Machine-learning estimates:

We ran ML-r2SCAN with HSE06 band edges on a C-on-N substitution in aluminum nitride [No. 225] (remark: further charges may be stable) and found that its charge-state transition level (+/0) referenced to the VBM is 0.6 eV.